These calculated values have been blurred a little, so none is exact

Formula, Symmetry, System, Theory, Remark, Result
HfO2, Pca21, F on O's site next to a vacancy of Hf, approximate HSE06, the host may rearrange around F_O–v_Hf(0); F_O–v_Hf can rearrange into a lower defect; the host may rearrange around v_Hf(-1); v_Hf can rearrange into a lower defect, binding energy (positive if they attract) (F_O(+1) + v_Hf(-1) → F_O–v_Hf(0)) 1.17 eV
hexagonal GaN, -, Sc(Ga)-Cd(Ga) complex, approximate HSE06, -, binding energy (positive if they attract) (Cd_Ga(0) + Sc_Ga(0) → Cd_Ga–Sc_Ga(0)) 0.16 eV
HfZrO4, Pc, "La on Zr's site next to Sr on Hf's site, an ordered alloy", approximate HSE06, -, binding energy (positive if they attract) (Fermi level at the conduction band's bottom) 0.19 eV
α-quartz SiO2, P3221, vacancy of O next to a vacancy of O, approximate HSE06, at or just beyond a band edge in HSE06, transition level above valence band (-1/-2) 7.92 eV
indium gallium zinc oxide (InGaZnO4), P2/m, "v(O)-v(O) complex, chemically ordered alloy", approximate HSE06, -, binding energy (positive if they attract) (v_O(0) + v_O(+2) → v_O–v_O(+2)) 1.34 eV
monoclinic Ga2O3, -, Zn(Ga)-Al(Ga) complex, approximate HSE06, -, binding energy (positive if they attract) (Fermi level at mid-gap) 0.11 eV
monoclinic ZrO2, -, v(O)-Nb(Zr) complex, approximate HSE06, -, transition level above valence band (+3/+2) 2.71 eV
4H-SiC, P63mc, B on C's site next to interstitial F, approximate HSE06, -, transition level below conduction band (+1/0) 2.4 eV
c-Si, -, Li(i)-v(Si) complex, approximate HSE06, the atom fills the vacancy, transition level above valence band (-1/-2) 0.51 eV
alpha-Al2O3, R-3c, Cl on O's site next to Cl on O's site, approximate HSE06, -, binding energy (positive if they attract) (between neutral defects) 2.51 eV